Surrogate-model predictions

Formula & Symmetry & Case & Theory & Result \\
\hline
alpha-Al2O3 & R-3c & Sr_Al-Te_O pair & ML-HSE06 & binding energy for Sr_Al(-1) + Te_O(+2) → Sr_Al–Te_O(+1) 2.21 eV \\
monoclinic HfO2 & - & complex of a Li atom occupying a Hf site and a H atom at an interstitial site & ML-predicted HSE06 & pair binding energy at total charge 0 1.11 eV \\
α-quartz SiO2 & P3221 & nearest-neighbour pair of an interstitial Li atom and a single Ca atom replacing Si & estimated HSE06 & complex binding energy with E_F at mid-gap 2.81 eV \\
bixbyite In2O3 & - & extra, interstitial Fe atom paired with interstitial O & estimated HSE06 & binding energy, neutral complex from neutral partners 1.65 eV \\